Rough figures, taken from calculations and perturbed at random.

For reference, the approximate r2SCAN unrelaxed work of separation for a Ca$_{3}$Ru gate on amorphous SiO$_{2}$ (remark: a learned potential made the glass) is 2.1 J/m².
For a system consisting of Ti migration by the interstitial mechanism in Ge (Fd-3m, diamond-cubic, charge +1, unpaired electrons: 3), the approximate HSE06 migration barrier (in all three dimensions) is about 1.75 eV.
For the activation energy of diffusion for vacancy-mediated Pt diffusion on the W sublattice in W (tungsten) (Im$\bar{3}$m, bcc), the approximate r2SCAN value is about 4.7 eV.
For Ga in a void of the film (site 1, with 4 Ge and 1 Si as neighbours) at a contact of amorphous Ti0.33(Si,Ge)0.67 on Si0.5Ge0.5, sample 1, the approximate r²SCAN (VASP, relaxed) shift of the electron barrier is -0.08 eV.
Evaluating the transition level below conduction band (0/-2) for the H-B pair (H$_\text{i}$–B$_\text{Mg}$) in periclase (magnesium oxide) (remark: at or just beyond a band edge in HSE06) with approximate HSE06 gives -1.13 eV.
